All values below are estimates from a machine-learned model of what the named method would give, not calculations or measurements. Some random noise has been added.

The surrogate r2SCAN+rVV10 value of the impurity-modified work of separation for the Ta(110)-on-wurtzite-type GaN(10-10) interface carrying F at a dose of 3.0e14 cm^-2 (remark: this method failed its lab check) is about 2.28 J/m2.
Entry for a layer of Li(110) on a substrate of wurtzite-type AlN(11-20) with 9.4 F atoms per square nanometre sandwiched between them (remark: not checked against measurements): surrogate r2SCAN relaxed work of separation = 1.9 J/m2.
Estimated relaxed film-substrate work of separation for the Ir(001)/ZnO(10-10) (wurtzite structure) interface after the addition of C at an areal density of 11.9 nm^-2 (remark: not checked against measurements) (surrogate r2SCAN): 1.2 J/m².
The predicted work of separation (relaxed, with the impurity staying on whichever surface gives the lower energy) for a layer of Nb(110) on a substrate of TiO2-ended cubic perovskite-type BaTiO3(001) with an amount of F equivalent to 1.08 ML sandwiched between them (remark: this method failed a lab check: a work of adhesion's change between two substrates), using surrogate r2SCAN+rVV10, is 1.1 J/m².
If you need the interfacial work of separation (both surfaces relaxed, impurity retained by the one that binds it more strongly) for TiN(001) deposited over an amount of Cl equivalent to 0.54 ML on Mo-ended Mo3Si(110) (A15 structure) (remark: not checked against measurements), surrogate r2SCAN gives 1.26 J/m².
